Estimates for ideal, clean interfaces

With ML-predicted r²SCAN+rVV10, we obtain for antimony trioxide (100) with a palladium(111) overlayer (remark: this method failed a lab check: a work of adhesion's change between two substrates) an interfacial work of separation of 0.89 J/m^2.
With ML-predicted r²SCAN+rVV10, we obtain for hexagonal chromium antimonide (10-10) on top of hexagonal tungsten carbide (10-10) an interfacial work of separation of 2.44 J/m^2.
Calculations on orthorhombic V$_{2}$MoO$_{8}$(010) on top of rhombohedral indium monoselenide (0001) with ML-predicted r²SCAN+rVV10 yield an interfacial work of separation of 0.27 J/m^2.
With ML-predicted r²SCAN+rVV10, we obtain for Pm-3m TbMg(111) on C2/m NbTe2(20-1) an interfacial work of separation of 1.94 J/m^2.
Calculations on Pnma PtGe(001) on I-4 Zr3Te(100) with ML-predicted r²SCAN+rVV10 yield an interfacial work of separation of 3.03 J/m^2.
Calculations on tetragonal Ti$_{5}$Te$_{4}$(110) on top of tetragonal zinc diphosphide (001) with ML-predicted r²SCAN+rVV10 (remark: this method failed a lab check: work of separation) yield an interfacial work of separation of 0.61 J/m^2.
Calculations on L12 CuAu$_{3}$(100) on top of tetragonal germanium dioxide (100) with ML-predicted r²SCAN+rVV10 (remark: this method failed a lab check: work of separation) yield an interfacial work of separation of 0.8 J/m^2.
Calculations on Pm-3m PbTiO3(100) on Pnma CuSbS2(001) with ML-predicted r²SCAN+rVV10 yield an interfacial work of separation of 0.59 J/m^2.
Calculations on calcium titanate (100) with a ruthenium aluminide (110) overlayer with ML-predicted r²SCAN+rVV10 (remark: this method failed a lab check: a work of adhesion's change between two substrates) yield an interfacial work of separation of 1.5 J/m^2.
With ML-predicted r²SCAN+rVV10, we obtain for P4/mmm CoPt(001) on Cmcm SnSe(010) (remark: this method failed a lab check: work of separation) an interfacial work of separation of 2.18 J/m^2.
With ML-predicted r²SCAN+rVV10, we obtain for β-WP$_{2}$(010) on top of tetragonal yttrium disilicide (103) an interfacial work of separation of 1.52 J/m^2.
With ML-predicted r²SCAN+rVV10, we obtain for Ibam V6Si5(011) on I4/mcm Ta2Si(211) an interfacial work of separation of 4.05 J/m^2.
Calculations on orthorhombic ruthenium diboride (110) on top of WC-type zirconium monotelluride (10-10) with ML-predicted r²SCAN+rVV10 yield an interfacial work of separation of 1.02 J/m^2.
With ML-predicted r²SCAN+rVV10, we obtain for Fm-3m ScSe(100) on Pnma PtGe(001) an interfacial work of separation of 1.63 J/m^2.
With ML-predicted r²SCAN+rVV10, we obtain for orthorhombic scandium monogermanide (010) on top of rhombohedral LaCuO$_{2}$(01-12) (remark: this method failed a lab check: work of separation) an interfacial work of separation of 1.61 J/m^2.
Calculations on cuprite cuprous oxide (111) on top of trigonal lanthanum oxide (0001) with ML-predicted r²SCAN+rVV10 yield an interfacial work of separation of 1.35 J/m^2.
Calculations on Pmmn Ag3Sn(100) on Pnma CoB(110) with ML-predicted r²SCAN+rVV10 yield an interfacial work of separation of 2.63 J/m^2.
Calculations on O-terminated PtCoO$_{2}$(01−11) with a platinum(001) overlayer with ML-predicted r²SCAN+rVV10 (remark: this method has passed no lab check, and failed one on pairs that react) yield an interfacial work of separation of 2.29 J/m^2.
With ML-predicted r²SCAN+rVV10, we obtain for molybdenum dioxide (010) with a cadmium(0001) overlayer (remark: this method has passed no lab check, and failed one on pairs that react) an interfacial work of separation of 0.65 J/m^2.
With ML-predicted r²SCAN+rVV10, we obtain for Mo-terminated strontium molybdate(IV) (001) with a cerium(111) overlayer (remark: this method has passed no lab check, and failed one on pairs that react) an interfacial work of separation of 2.9 J/m^2.
Calculations on rhombohedral B$_{13}$C$_{2}$(0001) on top of palmierite-type Ba$_{3}$P$_{2}$O$_{8}$(0001) with ML-predicted r²SCAN+rVV10 (remark: this method failed a lab check: work of separation) yield an interfacial work of separation of 1.07 J/m^2.
With ML-predicted r²SCAN+rVV10, we obtain for cubic ZrRh$_{3}$(100) on top of MAX-phase Zr$_{2}$InN(0001) an interfacial work of separation of 5.69 J/m^2.
Calculations on rocksaline MgMoN$_{2}$(10-12) on top of orthorhombic Sr$_{2}$In$_{2}$O$_{5}$(100) with ML-predicted r²SCAN+rVV10 yield an interfacial work of separation of 2.05 J/m^2.
Calculations on CuZn(110) on LaScO3(010) (orthorhombic perovskite structure) with ML-predicted r²SCAN+rVV10 (remark: this method failed a lab check: a work of adhesion's change between two substrates) yield an interfacial work of separation of 1.37 J/m^2.
With ML-predicted r²SCAN+rVV10, we obtain for Pm-3n V3Sb(110) on Im-3m Ta(100) an interfacial work of separation of 5.03 J/m^2.
Calculations on hexagonal LaZn$_{5}$(0001) on top of orthorhombic ditungsten carbide (010) with ML-predicted r²SCAN+rVV10 yield an interfacial work of separation of 3.47 J/m^2.
With ML-predicted r²SCAN+rVV10, we obtain for tetragonal FeNi(001) on top of fcc lead(111) an interfacial work of separation of 2.3 J/m^2.
With ML-predicted r²SCAN+rVV10, we obtain for hexagonal titanium(0001) on top of hexagonal Sc$_{5}$Ge$_{3}$(0001) an interfacial work of separation of 3.33 J/m^2.
With ML-predicted r²SCAN+rVV10, we obtain for hexagonal aluminum nitride (10-10) on top of rhombohedral copper gallium oxide (01-12) an interfacial work of separation of 1.49 J/m^2.
Calculations on cubic HfW$_{2}$(100) on top of cubic trimolybdenum silicide (100) with ML-predicted r²SCAN+rVV10 yield an interfacial work of separation of 5.49 J/m^2.
Calculations on hexagonal titanium diboride (10-12) on top of hexagonal zinc(0001) with ML-predicted r²SCAN+rVV10 yield an interfacial work of separation of 2.61 J/m^2.
With ML-predicted r²SCAN+rVV10, we obtain for orthorhombic titanium monosilicide (110) on top of rhombohedral RbNdS$_{2}$(10-14) (remark: this method failed a lab check: work of separation) an interfacial work of separation of 0.75 J/m^2.